Surrogate-model predictions

| Formula | Functional | Remark | Interfacial work of separation [J/m²] |
|---|---|---|---|
| NbAs (103) [I4₁md] with a Ni₃S₂ (10-11) [R32] overlayer | ML-estimated r2SCAN+rVV10 | - | 1.3 |
| IrO₂ (110) [P4₂/mnm] with a SmRh (100) [Pm-3m] overlayer | ML-estimated r2SCAN+rVV10 | - | 4.7 |
| PtCoO₂ (01-12) [R-3m] with a MnSb (10-10) [P6₃/mmc] overlayer | ML-estimated r2SCAN+rVV10 | - | 1.8 |
| ZrN (100) [Fm-3m] with a SrPd₅ (10-10) [P6/mmm] overlayer | ML-estimated r2SCAN+rVV10 | - | 3 |
| Fd-3m LaPt2(110) on P4/nmm BaHI(001) | ML-estimated r2SCAN+rVV10 | this method failed a lab check: work of separation | 0.5 |
| V (110) [Im-3m] with a CoGa₃ (001) [P4₂/mnm] overlayer | ML-estimated r2SCAN+rVV10 | - | 3.9 |
| YSi (010) [Cmcm] with a ScGe (010) [Cmcm] overlayer | ML-estimated r2SCAN+rVV10 | - | 1.6 |
| P6/mmm NbB2(10-11) on R-3 ZnGeO3(0001) | ML-estimated r2SCAN+rVV10 | this method failed a lab check: work of separation | 1.1 |
| CuI (111)A [F-43m] with a MgCu₂ (111) [Fd-3m] overlayer | ML-estimated r2SCAN+rVV10 | this method failed a lab check: work of separation | 1.3 |
| IrSi (010) [Pnma] with a Cd (10-10) [P6₃/mmc] overlayer | ML-estimated r2SCAN+rVV10 | - | 2.4 |
| GeSe (100) [Pnma] with a Th (110) [Fm-3m] overlayer | ML-estimated r2SCAN+rVV10 | this method failed a lab check: work of separation | 2.5 |
| Im-3m Ta(110) on Pm-3m Ti3AlN(110) | ML-estimated r2SCAN+rVV10 | - | 4.4 |
| P-6m2 WC(10-10) on C2/m TiO(001) | ML-estimated r2SCAN+rVV10 | - | 4 |
| Fm-3m ZrB12(110) on Pm-3m ThTe(110) | ML-estimated r2SCAN+rVV10 | - | 3.4 |
| Pm-3m HoRh(110) on I-42d AgGaTe2(101) | ML-estimated r2SCAN+rVV10 | this method failed a lab check: work of separation | 1.8 |
| ScPtSb (110) [F-43m] with a La₂TiO₅ (001) [Pnma] overlayer | ML-estimated r2SCAN+rVV10 | - | 1.5 |
| InSe (0001) [P6₃/mmc] with a BaMg₂Sb₂ (0001) [P-3m1] overlayer | ML-estimated r2SCAN+rVV10 | - | 0.3 |
| CdSnAs₂ (110) [I-42d] with a HfO₂ (110) [Fm-3m] overlayer | ML-estimated r2SCAN+rVV10 | - | 0.9 |
| Pd₂Si (0001) [P-62m] with a Ti₅Si₃ (0001) [P6₃/mcm] overlayer | ML-estimated r2SCAN+rVV10 | - | 3.6 |
| Pm-3m LaPb3(100) on P21/m NbSe3(001) | ML-estimated r2SCAN+rVV10 | - | 1.5 |
| P63/mmc Ti(10-10) on Pnma Cd2GeAs4(100) | ML-estimated r2SCAN+rVV10 | this method failed a lab check: work of separation | 3.4 |
| Pm-3m SrTl(100) on Fddd TiSi2(111) | ML-estimated r2SCAN+rVV10 | - | 1.7 |
| BeTe (110) [F-43m] with a SrY₂O₄ (001) [Pnma] overlayer | ML-estimated r2SCAN+rVV10 | - | 1 |
| Sr₂Nb₂O₇ (010) [Cmc2₁] with a ZrH₂ (112) [I4/mmm] overlayer | ML-estimated r2SCAN+rVV10 | this method failed a lab check: work of separation | 1.5 |
| Im-3m Ta(110) on Pa-3 PdAs2(100) | ML-estimated r2SCAN+rVV10 | - | 3.6 |
| CsBr (100) [Pm-3m] with a Pd₃Te₂ (010) [Cmcm] overlayer | ML-estimated r2SCAN+rVV10 | this method failed a lab check: work of separation | 0.4 |
| NdMg₂ (100) [Fd-3m] with a CrO₂ (110) [P4₂/mnm] overlayer | ML-estimated r2SCAN+rVV10 | - | 3.6 |
| Al (111) [Fm-3m] with a HoAs (100) [Fm-3m] overlayer | ML-estimated r2SCAN+rVV10 | - | 1.2 |
| Fe₃O₄ (100) [Fd-3m] with a PdAs₂ (100) [Pa-3] overlayer | ML-estimated r2SCAN+rVV10 | - | 1.6 |
| AgInSe₂ (101) [I-42d] with a SnO₂ (101) [P4₂/mnm] overlayer | ML-estimated r2SCAN+rVV10 | - | 0.8 |
| NdB₃O₆ (10-1) [C2/c] with an YGe₃ (010) [Cmcm] overlayer | ML-estimated r2SCAN+rVV10 | this method failed a lab check: work of separation | 1.2 |
| NaF (100) [Fm-3m] with a TbHg (100) [Pm-3m] overlayer | ML-estimated r2SCAN+rVV10 | this method failed a lab check: work of separation | 0.5 |